Estimates, from a fitted model

Each compound, then its ML-estimated lattice thermal conductivity [W/(m K)]
Eu5Al2Sb6 (Pnma, No. 62) = 1.10
Sr3Ga4Ni6As9P = 2.96
InSe2Ag0.5Au0.5 = 0.476
Si0.99Ge0.01S2 = 8.4
YbCu2Sb2 = 2.29
Ba0.8924Eu0.0276Fe4Sb12.04 = 1.89
BaCo2Cu2 = 3.59
K3AlAu5 = 0.73
La0.017Nd0.833Fe4Sb12 = 1.22
PtSi0.25Sb2La0.75 = 1.19
GeSe3Ti = 1.70
TaCoGe = 13.6
TiSnMn2 = 5.8
Al6FeRh = 2.92
AlCrAg2S4 = 0.85
SrAlO2 = 5.2
KBi6Br4O2 = 0.51
Cu0.19Tl0.81GaTe2 = 0.53
NaTmSb2 = 1.67
NdMn6V3ZnSi7 = 7.7
CuPdSb6 = 1.63
LiSe0.01S1.99 = 2.09
Zn0.98Fe3.92Ru0.08Sb12.08 = 1.71
SiBiSe3 = 1.28